Estimates, from a fitted model

Columns: ML-estimated band gap E_g [eV]; ML-estimated volume per atom [Å³/atom]; ML-estimated static dielectric constant
tetragonal ZnIn2Se3.58Te0.42 [No. 121]: 1.71, 27.5, 10.6
K0.85Li0.15CoO2: 1.44, 14.05, 9.3
KTiS2: 1.09, 20.9, 13.4
Cd0.6Hg0.4La2O4 [Fd-3m]: 3.43, 16.64, 19.9
Li0.5RuPb1.75Se0.4S3.6: 0.76, 22.1, 39.9
Au2Gd4Nd4O15: 2.74, 14.50, 17.6
Sn5AuTe8: 0.39, 31.2, 69
CoH2NO5 [C2/c]: 3.04, 9.83, 5.7